Machine-learning estimates, not calculations

According to ML-HSE06, a substitutional Al dopant paired with a substitutional In dopant in diamond-cubic Ge [Fd$\bar{3}$m] has a binding energy E$_{b}$ for neutral pair from neutral constituents (isolated defects minus complex) of -0.12 eV.

According to ML-predicted HSE06, Ga replacing Al paired with interstitial Mn in theta-Al$_{2}$O$_{3}$ has a binding energy E$_{b}$ for Ga$_\text{Al}^{0}$ + Mn$_\text{i}^{2+}$ → (Ga$_\text{Al}$-Mn$_\text{i}$)$^{2+}$ (isolated defects minus complex) of 0 eV.

According to ML-predicted HSE06, Al replacing Si paired with Te replacing N in sinoite (Si$_{2}$N$_{2}$O) has a binding energy E$_{b}$ for Al$_\text{Si}^{1-}$ + Te$_\text{N}^{1-}$ → (Al$_\text{Si}$-Te$_\text{N}$)$^{2-}$ (isolated defects minus complex) of -0.28 eV.

According to surrogate HSE06, B replacing Sn paired with Ga replacing Sn in romarchite (SnO) (remark: shallow levels aren't counted) has a transition level ε(1+/0) measured from the VBM of 0.07 eV.

According to surrogate HSE06, Cu replacing Ge paired with Te replacing O in hexagonal GeO$_{2}$ (remark: shallow levels aren't counted) has a transition level ε(0/1-) measured from the VBM of 2.72 eV.

According to ML-estimated HSE06, Cu replacing Hf paired with La replacing Hf in monoclinic HfO$_{2}$ [P2$_{1}$/c] has a binding energy E$_{b}$ for Cu$_\text{Hf}^{1+}$ + La$_\text{Hf}^{0}$ → (Cu$_\text{Hf}$-La$_\text{Hf}$)$^{1+}$ (isolated defects minus complex) of 1.31 eV.

At the surrogate HSE06 level, F replacing O paired with P replacing O in zincite (ZnO) shows a binding energy E$_{b}$ for F$_\text{O}^{1+}$ + P$_\text{O}^{1+}$ → (F$_\text{O}$-P$_\text{O}$)$^{2+}$ (isolated defects minus complex) of -0.26 eV.

According to ML-predicted HSE06, Au migration by the vacancy mechanism in SiC [F-43m] (3C, on C's site, paired with a vacancy of C, charge -1) has a migration barrier of 5.1 eV.